Learned estimates of DFT results for possibly hypothetical materials

crystal & space group & system & functional & remark & result \\
\hline
amorphous Co48Zr23Ge10B19 (at.%) & - & - & ML-DFT-r2SCAN & a learned potential made the glass & material density 7.65 g/cm3 \\
YPd2Ge2 (103) surface & I4/mmm, tetragonal & - & ML-DFT-r2SCAN & - & work function 4.23 eV \\
BeReN3 & C2/m, monoclinic & - & ML-DFT-r2SCAN & - & ε_∞ 7.74 \\
AuV2O6 & P-1, triclinic & Au hopping between interstitial positions, ion charge: 1, path: the easiest & ML-r2SCAN+U on a learned potential's paths & - & migration energy ΔE_m 0.61 eV \\